| Crystal | Functional | Remark | Estimated Tauc gap [eV] |
|---|---|---|---|
| melt-quenched amorphous Si$_{0.79}$Zr$_{0.21}$O$_{0.94}$N$_{0.71}$ | ML-r2SCAN with HSE06's shift | a learned potential made the glass; this method failed a lab check | 3.85 |
| melt-quenched amorphous BaO–HfO$_2$ (52 mol% BaO, 48 mol% HfO$_2$) | ML-r2SCAN with HSE06's shift | a learned potential made the glass; this method failed a lab check | 5.06 |
| melt-quenched amorphous TeO$_2$–Ta$_2$O$_5$ (81 mol% TeO$_2$, 19 mol% Ta$_2$O$_5$) | ML-r2SCAN with HSE06's shift | a learned potential made the glass; this method failed a lab check | 3.73 |
| amorphous Hf44Al27Si19Zr10 oxynitride with 19% N | ML-r2SCAN with HSE06's shift | a learned potential made the glass; this method failed a lab check | 4.28 |